## CaZnO2Br (P21/m)
ML-DFT (r2SCAN) results
electron band mass: 3 m₀

## Cd0.625Zn0.375Se/Sn0.40625As0.59375 heterojunction, pseudomorphic on Ge(110)
ML-HSE06 + spin-orbit coupling results
remark: this method failed a lab check
CBO (second layer relative to the first layer): 0.0 eV

## ScCu on BP(110)
ML-r2SCAN with HSE06 band edges results
remark: this method failed a lab check
n-type Schottky barrier: 1.2 eV

## Pt with Zn in solid solution (400 K)
ML-DFT (r2SCAN) results
ΔG_seg (bulk → GB): 0.0 eV